Machine-learning estimates for possibly hypothetical materials:

I-42m Ag2BaGeS4(001) on R-3m NaLuS2(10-14) by ML-r2SCAN+rVV10 with HSE06 band edges => band offset VBM(film) − VBM(substrate) 0.74 eV
ZnO(10$\bar{1}$0) (P6$_3$mc) on Se(10$\bar{1}$0) (P3$_1$21) by ML-r2SCAN+rVV10 with HSE06 band edges => band offset VBM(film) − VBM(substrate) -1.02 eV
R-3 CaPdF6(01-12) on Fm-3m BaSe(100) by ML-r2SCAN+rVV10 with HSE06 band edges => band offset VBM(film) − VBM(substrate) -3.38 eV
KAs(001) (P2$_1$2$_1$2$_1$) on BaTiO$_3$(100) (P4mm) by ML-r2SCAN+rVV10 with HSE06 band edges => band offset VBM(film) − VBM(substrate) 3.13 eV
KCl(100) (Fm$\bar{3}$m) on Ge(100) (Fd$\bar{3}$m), fit 2 by ML-r2SCAN+rVV10 with HSE06 band edges => band offset VBM(film) − VBM(substrate) -4.02 eV
Ibam SiSe2(110) on Pn-3m Cu2O(110) by ML-r2SCAN+rVV10 with HSE06 band edges => band offset VBM(film) − VBM(substrate) -1.73 eV
MoS$_2$(0001) (P6$_3$/mmc) on KZnF$_3$(110) (Pm$\bar{3}$m) by ML-r2SCAN+rVV10 with HSE06 band edges => band offset VBM(film) − VBM(substrate) 3.40 eV
BN(110) (F$\bar{4}$3m) on ErNiSb(100) (F$\bar{4}$3m) by ML-r2SCAN+rVV10 with HSE06 band edges (remark: 4f levels left out) => band offset VBM(film) − VBM(substrate) -3.29 eV
ZnWO$_4$(010) (P2/c) on Li$_2$S(111) (Fm$\bar{3}$m) by ML-r2SCAN+rVV10 with HSE06 band edges => band offset VBM(film) − VBM(substrate) -2.26 eV
SrSe(100) (Fm$\bar{3}$m) on La$_2$O$_3$(0001) (P$\bar{3}$m1) by ML-r2SCAN+rVV10 with HSE06 band edges => band offset VBM(film) − VBM(substrate) 1.46 eV
ZrO$_2$(001) (P4$_2$/nmc) on Cu$_2$HgSiSe$_4$(110) (Pmn2$_1$) by ML-r2SCAN+rVV10 with HSE06 band edges => band offset VBM(film) − VBM(substrate) -3.32 eV
R-3m RbLuSe2(10-14) on Pmc21 AlGaN2(010) [wurtzite (10-10)] by ML-r2SCAN+rVV10 with HSE06 band edges => band offset VBM(film) − VBM(substrate) 1.08 eV
P21/c Bi2O3(010) on P42/mnm GeO2(100), fit 2 by ML-r2SCAN+rVV10 with HSE06 band edges => band offset VBM(film) − VBM(substrate) 2.21 eV
CaZnF$_4$(001) (I4$_1$/a) on CuI(10$\bar{1}$0) (P6$_3$mc) by ML-r2SCAN+rVV10 with HSE06 band edges => band offset VBM(film) − VBM(substrate) -5.11 eV
YF$_3$(101) (Pnma) on SnO(001) (P4/nmm) by ML-r2SCAN+rVV10 with HSE06 band edges => band offset VBM(film) − VBM(substrate) -6.53 eV
MgCN$_2$(01$\bar{1}$2) (R$\bar{3}$m) on BaSnO$_3$(100) (Pm$\bar{3}$m) by ML-r2SCAN+rVV10 with HSE06 band edges => band offset VBM(film) − VBM(substrate) 1.11 eV
GdScO$_3$(100) (Pnma) on TeO$_2$(100) (P4$_1$2$_1$2) by ML-r2SCAN+rVV10 with HSE06 band edges (remark: 4f levels left out) => band offset VBM(film) − VBM(substrate) -0.28 eV
Fm-3m CaO(100) on Cmc21 Rb2S3(110) by ML-r2SCAN+rVV10 with HSE06 band edges => band offset VBM(film) − VBM(substrate) -0.84 eV
MgTe(10$\bar{1}$0) (P6$_3$mc) on NaO(10$\bar{1}$0) (P$\bar{6}$2m) by ML-r2SCAN+rVV10 with HSE06 band edges => band offset VBM(film) − VBM(substrate) 1.01 eV
AgYTe$_2$(001) (P$\bar{4}$2$_1$m) on ZnTiO$_3$(10$\bar{1}$4) (R$\bar{3}$) by ML-r2SCAN+rVV10 with HSE06 band edges => band offset VBM(film) − VBM(substrate) 3.47 eV
NaI(100) (Fm$\bar{3}$m) on Ta$_2$O$_5$(100) (C2/c) by ML-r2SCAN+rVV10 with HSE06 band edges => band offset VBM(film) − VBM(substrate) 2.44 eV
ZnS(110) (F$\bar{4}$3m) on Pr$_2$O$_3$(0001) (P$\bar{3}$m1) by ML-r2SCAN+rVV10 with HSE06 band edges (remark: 4f levels left out) => band offset VBM(film) − VBM(substrate) 1.04 eV
ScPdSb(110) (F$\bar{4}$3m) on Cu$_2$O(110) (Pn$\bar{3}$m) by ML-r2SCAN+rVV10 with HSE06 band edges => band offset VBM(film) − VBM(substrate) 1.48 eV
MoS$_2$(0001) (P6$_3$/mmc) on CdSe(0001)A (P6$_3$mc) by ML-r2SCAN+rVV10 with HSE06 band edges => band offset VBM(film) − VBM(substrate) -0.15 eV
MoS$_2$(0001) (R3m) on Cr$_2$O$_3$(10$\bar{1}$1) (R$\bar{3}$c), fit 2 by ML-r2SCAN+rVV10 with HSE06 band edges => band offset VBM(film) − VBM(substrate) 1.45 eV
SiO$_2$(001) (P4$_1$2$_1$2) on GdNbO$_4$(110) (C2/c) by ML-r2SCAN+rVV10 with HSE06 band edges (remark: 4f levels left out) => band offset VBM(film) − VBM(substrate) -0.88 eV
GaP(100) (F$\bar{4}$3m) on SrN$_2$O$_6$(110) (Pa$\bar{3}$) by ML-r2SCAN+rVV10 with HSE06 band edges => band offset VBM(film) − VBM(substrate) 4.45 eV
K$_3$Bi(10$\bar{1}$0) (P6$_3$/mmc) on ScAlCO(01$\bar{1}$2) (R$\bar{3}$m) by ML-r2SCAN+rVV10 with HSE06 band edges => band offset VBM(film) − VBM(substrate) -0.10 eV
P6/mmm Li3N(10-10) on P-31m PbSb2O6(10-11) by ML-r2SCAN+rVV10 with HSE06 band edges => band offset VBM(film) − VBM(substrate) 2.01 eV
SnS(100) (Pnma) on ScAuSn(100) (F$\bar{4}$3m) by ML-r2SCAN+rVV10 with HSE06 band edges => band offset VBM(film) − VBM(substrate) -1.11 eV
ThOS(001) (P4/nmm) on ZnAl$_2$O$_4$(100) (Fd$\bar{3}$m), fit 2 by ML-r2SCAN+rVV10 with HSE06 band edges => band offset VBM(film) − VBM(substrate) 2.01 eV
MgO$_2$H$_2$(0001) (P$\bar{3}$m1) on SnO$_2$(100) (P4$_2$/mnm) by ML-r2SCAN+rVV10 with HSE06 band edges => band offset VBM(film) − VBM(substrate) 2.47 eV